# Values estimated by a neural network for materials that may not exist

Calculations on Ca2MgH5 (space group No. 107) with ML-r²SCAN shifted to the HSE06 gap yield a long-wavelength Δn of 0.110. Calculations on Mg2InSbTe2 (space group No. 160) with ML-r²SCAN+rVV10 shifted to the HSE06 gap yield an estimated absorption threshold measured from the band-gap energy of 0.085 eV. Calculations on BaPd3Ga(210) (space group No. 205) with ML-r2SCAN yield a half the trace of the surface stress tensor (tensile positive) of 0.97 N/m. With ML-r²SCAN+U, we obtain for Ba2Sr2V2Se9N4O9 (space group No. 9) a μ_0M_s of 0.008 T. With ML-r2SCAN, we obtain for PrB2O4I (space group No. 2) a F_vib including zero-point energy at 600 K of -20 meV atom⁻¹. With ML-r2SCAN, we obtain for Pd4PtNi (space group No. 65) a colour parameter L* of 87.9. Calculations on LaCu2AlSe4 (space group No. 152) with ML-HSE06, of the electrons alone, at long wavelengths yield an optical refractive index of 2.69. With ML-r2SCAN, we obtain for TiVNi (space group No. 139) an imaginary part of the interband dielectric function at 3 eV of 20.2. With ML-r²SCAN+U, we obtain for TiTaGa2O6 (space group No. 8) an estimated band-gap deformation potential dE_g/d ln V of 0.84 eV. Calculations on La2F3 (space group No. 12) with ML-r2SCAN yield an energy separation between the two highest valence bands of 0.546 eV. Calculations on Sc8FeCo7Si16B8 (space group No. 119) with ML-r2SCAN yield a density of electronic states at ε_F of 0.309 per eV per atom. Calculations on Ce3AuC (space group No. 221) with ML-r2SCAN yield a C44 of 32.0 GPa.